A machine-learned model estimated all of the following values to approximate the stated functional; they are not calculations or measurements. Some random noise has been added.

Going by surrogate r2SCAN+rVV10, the work of separation (relaxed, with the impurity staying on whichever surface gives the lower energy) for the Ce(001)/anti-CdI2-type Ta2C(01-11) boundary decorated with 4.8e14 Mn atoms per square centimetre (remark: this method has passed no lab check, and failed one on pairs that react) should be about 3.35 J/m2.
Note that the surrogate r2SCAN relaxed work of separation (impurity left on the energetically preferred surface) for the Ag(111)/PdCoO2(01-12) (delafossite structure) interface with S at 9.3 atoms per nm² (remark: not checked against measurements) is about 0.74 J/m².
We consider CuAu(101) deposited over Si at a coverage of 0.20 ML on C49-type TiSi2(010) (remark: not checked against measurements), for which the surrogate r2SCAN separation energy per unit area (after relaxation, impurity kept on the side that minimizes the energy) is 2.0 J/m2.
The surrogate r2SCAN+rVV10 functional places the relaxed interfacial work of separation for TiO2(100) (rutile structure) covered first with B at an areal density of 3.7 nm^-2 and then with Pt(001) (remark: this method failed a lab check: a work of adhesion's change between two substrates) at 0.9 J/m².
[surrogate r2SCAN+rVV10] The interfacial work of separation for Ru(0001) bonded to baddeleyite-type HfO2(001) with 2.5 atoms of N per square nanometre in between (remark: this method failed a lab check: a work of adhesion's change between two substrates) is about 1.8 J/m2.
We consider the Co(0001)-on-Ta-ended TaN(10-11) (tungsten carbide structure) interface carrying 2.5e14 Al atoms per square centimetre (remark: not checked against measurements), for which the surrogate r2SCAN work of separation is 4.41 J/m2.
Result for Sn(100) bonded to C49-type TiSi2(001) with P at a coverage of 2/3 ML in between (remark: not checked against measurements), surrogate r2SCAN level, work of separation: 0.41 J/m².
The surrogate r2SCAN relaxed separation work (lower of the values for leaving the impurity on the film or on the substrate) for the Cu(111)/FeSi-type RhSi(001) boundary decorated with Cl at 4.6 atoms per nm² (remark: not checked against measurements) is 0.3 J/m².
Property: relaxed film-substrate work of separation; system: Nb(110) on MoO2(010) (tugarinovite structure) with Ti at 0.35 monolayer coverage where the two meet (remark: this method has passed no lab check, and failed one on pairs that react); surrogate r2SCAN+rVV10 value: about 4.3 J/m².
For an overlayer of Au(111) on BaO(001) (rock salt structure) with 3.8 atoms/nm² of B at the buried interface (remark: not checked against measurements), surrogate r2SCAN gives the work of separation (relaxed, with the impurity staying on whichever surface gives the lower energy) as 1.74 J/m².
In this work, the relaxed work of adhesion for Rh(001) on tetragonal zirconia-type HfO2(001) with 9.4 atoms of O per square nanometre between them (remark: not checked against measurements) at the surrogate r2SCAN level is 0.6 J/m².
The short answer is that the surrogate r2SCAN separation energy per unit area (after relaxation, impurity kept on the side that minimizes the energy) for the Mg(0001)/NbC(001) (rock salt structure) junction incorporating 7.3e14 atoms/cm² of Cl (remark: not checked against measurements) is 0.38 J/m2.
Going by surrogate r2SCAN, the relaxed work of adhesion for the Pt(111)-on-SrF2(110) (fluorite structure) interface carrying F impurities at 1.3e15 cm⁻² (remark: not checked against measurements) should be 0.51 J/m².
The predicted separation energy per unit area (after relaxation, impurity kept on the side that minimizes the energy) for Rh(001) deposited over 5.9 atoms/nm² of S on bixbyite-type Sc2O3(110) (remark: this method failed a lab check: a work of adhesion's change between two substrates), using surrogate r2SCAN+rVV10, is about 0.8 J/m².
With exchange and correlation described by surrogate r2SCAN+rVV10, the interfacial work of separation for the W(110)/Fe2P-type Pd2Si(10-11) boundary decorated with 3.5 Cl atoms per square nanometre (remark: this method has passed no lab check, and failed one on pairs that react) is 1.7 J/m2.
For X2 oxyorthosilicate-type Y2SiO5(001) covered first with 5.5 atoms of B per square nanometre and then with Pb(001) (remark: this method failed a lab check: a work of adhesion's change between two substrates), we find the surrogate r2SCAN+rVV10 work of separation after relaxation to be 0.51 J/m2.
The interfacial work of separation that surrogate r2SCAN assigns to Os(0001)/corundum-type Al2O3(0001) with Si at an areal density of 3.8 nm^-2 between film and substrate (remark: not checked against measurements) is 1.4 J/m2.
